Compound, Symmetry, Functional, Result
ordered Hf₀.₇₅Zr₀.₂₅Zn₃Pt, #11, ML-r2SCAN, total solar absorptance of an opaque surface 42 %
TlAc(SO₄)₂, #12, ML-r²SCAN+SOC, spin splitting ΔCB 0 meV
Sr₂SnS₄(100) (Ama2) on CuGaO₂(112̄0) (R3̄m), -, ML-r²SCAN+rVV10, interface dipole barrier -1.0 eV
Hf₆MnPtAu₂O₁₄, #69, ML-r2SCAN, V/N 13 Å3/atom
Ba₅CoAg₂, #55, ML-r2SCAN, ρλ along the worst axis 64 ×10⁻¹⁶ Ω m²
NbOF₃, #19, ML-r²SCAN shifted to the HSE06 gap, direct absorption onset at α = 10 μm⁻¹ 5.7 eV
CaY₂ZrN₄, #10, ML-r2SCAN, transverse contraction ratio 0.20
Ba₃Ta₆Pb₄O₂₆, #189, ML-r2SCAN, maximum thickness-shear electromechanical coupling coefficient k² 2 %
Ti₂NiGa₃, #194, ML-r2SCAN, elastic constant C12 84 GPa
InSbS₃ (112̄0) surface, #160, ML-r²SCAN+rVV10, predicted surface band gap 1.0 eV
OsSe₂Br₁₂, #12, ML-r²SCAN+rVV10, predicted band-gap deformation potential dE_g/d ln V 0.6 eV
Nb₄Rh₅Au, #47, ML-r2SCAN, interband contribution to ε2 at 3 eV 24
ZnSnSb₂(110) (I4̄2d) on Bi₂GeTe₄(0001) (R3̄m), -, ML-r²SCAN+rVV10, interface dipole barrier 0.1 eV
YMnAl, P4/nmm, ML-r2SCAN, interband contribution to ε2 at 3 eV 9
NiPtO₄, #109, ML-r²SCAN+U, wavelength of the dip in reflectivity 520 nm
Mg₂Ni₃SbO₈, #166, ML-r2SCAN, ferromagnetic stabilization energy relative to the lowest competing magnetic order 0 meV per magnetic atom
CaSbO₂Br, #11, ML-r2SCAN, electronic band gap at the r2SCAN level without SOC 3.5 eV
SrNiCr₂O₈, #148, ML-r²SCAN+U, predicted band-gap deformation potential dE_g/d ln V 1.4 eV
Ca5V4Ni6Ge5P5, I4mm, ML-r2SCAN, Q_LSP (−ε′/ε″) at 633 nm 0.0
RbGaCl₄, #19, ML-r²SCAN+rVV10, constant-volume specific heat capacity at 298 K 0.47 kJ/(kg K)
KCu₂PS₄, #31, ML-r²SCAN shifted to the HSE06 gap, direct absorption onset at α = 10 μm⁻¹ 3.6 eV
In₇PtS₅, #8, ML-r2SCAN, cohesive energy per atom with spin-orbit coupling (SOC) 3.3 eV/atom
MgHfMoO₆, #102, ML-r²SCAN shifted to the HSE06 gap, ordinary refractive index at 589 nm 2.4
K₂MgSiS₄, #142, ML-r²SCAN+rVV10, conduction-band effective mass along c 0.5 m0